Machine-learning estimates, not calculations

theta-Al₂O₃, Cᵢ-Li_Al pair by estimated HSE06 (remark: shallow levels aren't counted) => (-2/-4) defect level above the top of the valence band 6.09 eV
ordered Hf₀.₅Zr₀.₅O₂ [Pc], Liᵢ-Ta_Zr pair, ordered mixed crystal by estimated HSE06 (remark: shallow levels aren't counted) => (+1/0) defect level above the top of the valence band 4.81 eV
bixbyite In2O3 [Ia-3], Ca on In's site next to Cl on O's site by estimated HSE06 (remark: shallow levels aren't counted) => (+1/0) defect level above the top of the valence band 0.33 eV
sinoite (Si₂N₂O), N_O-La_Si pair by surrogate HSE06 (remark: shallow levels aren't counted) => (-1/-2) defect level above the top of the valence band 3.56 eV
monoclinic HfO₂, Coᵢ-C_O pair by estimated HSE06 (remark: shallow levels aren't counted) => (0/-1) defect level above the top of the valence band 3.45 eV
tungstenite (WS₂) [P6₃/mmc], Na_W-Ca_W pair by ML-estimated HSE06 (remark: shallow levels aren't counted) => (0/-1) defect level above the top of the valence band 0.22 eV
anatase (TiO₂), Fᵢ-As_Ti pair by surrogate HSE06 (remark: shallow levels aren't counted) => (+2/+1) defect level above the top of the valence band 0.72 eV
quartz (SiO₂) [P3₂21], Te_O-Ba_Si pair by ML-HSE06 (remark: shallow levels aren't counted) => (+2/+1) defect level above the top of the valence band 1.38 eV
diamond cubic Si [Fd-3m], Cr on Si's site next to interstitial Ni by ML-predicted HSE06 (remark: shallow levels aren't counted) => (+2/+1) defect level above the top of the valence band 0.13 eV
ZnO, Feᵢ-Ta_Zn pair by ML-estimated HSE06 (remark: shallow levels aren't counted) => (+3/+2) defect level above the top of the valence band 1.74 eV
cubic Sc2O3 [Ia-3], As on Sc's site next to F on O's site by estimated HSE06 (remark: shallow levels aren't counted) => (-3/-5) defect level above the top of the valence band 5.69 eV
4H-SiC [P63mc], F on C's site next to O on C's site by ML-predicted HSE06 (remark: shallow levels aren't counted) => (0/-1) defect level above the top of the valence band 2.87 eV
beta-Si3N4 [P63/m], C on N's site next to Sc on Si's site by surrogate HSE06 (remark: shallow levels aren't counted) => (0/-1) defect level above the top of the valence band 2.03 eV
zinc-blende GaAs [F-43m], Ba on Ga's site next to Br on As's site by ML-HSE06 (remark: shallow levels aren't counted) => (+1/-1) defect level above the top of the valence band 1.28 eV
AlN, Clᵢ-Cᵢ pair by estimated HSE06 (remark: shallow levels aren't counted) => (+2/+1) defect level above the top of the valence band 1.21 eV
monoclinic ZrO₂ [P2₁/c], Li_Zr-Ge_Zr pair by estimated HSE06 (remark: shallow levels aren't counted) => (-3/-5) defect level above the top of the valence band 4.26 eV
c-BN, Feᵢ-Hf_B pair by estimated HSE06 (remark: shallow levels aren't counted) => (+2/+1) defect level above the top of the valence band 2.86 eV